Estimates from a network trained on simulations for possibly hypothetical materials:

DyZnGe (space group C2) by ML-DFT (r2SCAN) -> ωp 2.57 eV
monoclinic La4ScSbSe2 (space group P2/m) by ML-r2SCAN+rVV10 -> bulk modulus 59 GPa
tetragonal Ti9InSb3Mo2N (space group P4/mmm) by ML-DFT (r2SCAN) -> predicted E_gap 0.00 eV
R-3m KLaO2(10-14) on Fd-3m C(111) by ML-r2SCAN+rVV10 with HSE06 band edges -> valence band lineup (KLaO2 measured from C) -0.30 eV
orthorhombic Y4GaN5 (space group Pmn21), N-on-Y antisite by ML-hybrid DFT (HSE06) (remark: further charges may be stable) -> charge-state transition level (0/-) referenced to the VBM 1.27 eV
largely disordered Pt3Al on amorphous ZrO2 by ML-DFT (r2SCAN) (remark: a learned potential made the glass; this method failed a lab check) -> Φm,eff 4.78 eV
Na(110) on C(001) (diamond structure) by ML-r2SCAN+rVV10 with HSE06 band edges -> Schottky barrier Φn 4.00 eV
Co5Ga2Ge (space group I4/mmm) by ML-DFT (r2SCAN) -> shear modulus 90 GPa
PaPt2Al (space group Fm-3m) by ML-DFT (r2SCAN) -> predicted E_gap 0.00 eV
cubic Sr2CoTaO6 (space group Fm-3m), N on the O site, in the growth limit that most favours this defect by ML-r2SCAN with HSE06 band edges (remark: further charges may be stable) -> formation energy with the Fermi level at midgap 3.22 eV
trigonal Cs2MgPAu3S6 (space group P3), H interstitial, in the growth limit that most favours this defect by ML-r2SCAN+rVV10 with HSE06 band edges (remark: further charges may be stable) -> formation energy with the Fermi level at midgap 1.48 eV
tetragonal Ni7Sr (space group I4/mmm) by ML-DFT (PBEsol) -> resistivity ρ at 300 K 11.8 μΩ-cm